Machine-learning estimates, not calculations

ML-estimated HSE06 run on β-Ga2O3, Mo_Ga-Ga_i complex finished: binding energy (positive if they attract) (Mo_Ga(0) + Ga_i(+1) → Mo_Ga–Ga_i(+1)) = 0.74 eV
surrogate HSE06 run on polar orthorhombic HfO2, N_O-Sc_Hf pair finished: pair binding energy at total charge +1 = 0.7 eV
ML-HSE06 run on zinc-blende CdTe, substitutional Ge on the Cd sublattice beside B at a Cd site finished: fixed-charge binding energy for B_Cd(+1) + Ge_Cd(+2) → B_Cd–Ge_Cd(+3) = -0.35 eV
estimated HSE06 run on 4H-SiC, gallium in place of one silicon atom paired with a germanium atom occupying a carbon site finished: binding energy for all-neutral constituents = 0.85 eV
estimated HSE06 run on alpha-quartz SiO2, Li atom occupying a Si site paired with a Na_i interstitial finished: equilibrium binding energy at mid-gap = 3.26 eV
ML-predicted HSE06 run on cuprite Cu2O, Na on the Cu sublattice paired with the Mo_Cu substitutional defect at nearest-neighbour distance finished: binding energy in the neutral charge state = 0.07 eV
surrogate HSE06 run on hafnon, HfSiO4, iodine on the oxygen site next to a carbon interstitial finished: binding energy (positive if they attract) (I_O(+1) + C_i(+2) → I_O–C_i(+3)) = -0.16 eV
ML-HSE06 run on wurtzite ZnO (P63mc), Mg on the Zn site paired with Ta substituting for Zn finished: binding energy (positive if they attract) (Mg_Zn(0) + Ta_Zn(+2) → Mg_Zn–Ta_Zn(+2)) = 0.03 eV
estimated HSE06 run on α-SnO, interstitial C next to interstitial K finished: energy released by the reaction C_i(+2) + K_i(+1) → C_i–K_i(+3) = -0.14 eV
ML-HSE06 run on rutile SnO2 (P42/mnm), Ca on Sn's site next to F on O's site finished: binding energy with the Fermi level at mid-gap = 1.49 eV
ML-HSE06 run on CuAu-I ordered InGaAs2, nearest-neighbour configuration of interstitial Co and Mn occupying one Ga site, an ordered alloy finished: binding energy of the 0 complex = 0.58 eV
estimated HSE06 run on monoclinic ZrO2, V_Zr-V_Zr complex finished: association energy for v_Zr(-4) + v_Zr(-4) → v_Zr–v_Zr(-8) = -1.56 eV